Machine-learning estimates, not calculations

ML-predicted hybrid DFT (HSE06) gives the La<sub>Hf</sub>-In<sub>Hf</sub> associate in m-hafnium dioxide an association energy for (In<sub>Hf</sub>-La<sub>Hf</sub>)<sup>2-</sup> from In<sub>Hf</sub><sup>1-</sup> + La<sub>Hf</sub><sup>1-</sup> (positive means attraction) of -0.06 eV.
estimated hybrid DFT (HSE06) predicts that the Be<sub>i</sub>-Hf<sub>Ga</sub> associate in GaN (gallium(III) nitride) has an association energy for (Hf<sub>Ga</sub>-Be<sub>i</sub>)<sup>3+</sup> from Hf<sub>Ga</sub><sup>1+</sup> + Be<sub>i</sub><sup>2+</sup> (positive means attraction) of -0.89 eV.
surrogate hybrid DFT (HSE06) gives the Zn<sub>Ga</sub>-Ta<sub>Ga</sub> associate in monoclinic gallia an association energy for (Ta<sub>Ga</sub>-Zn<sub>Ga</sub>)<sup>2+</sup> from Ta<sub>Ga</sub><sup>2+</sup> + Zn<sub>Ga</sub><sup>0</sup> (positive means attraction) of 0.33 eV.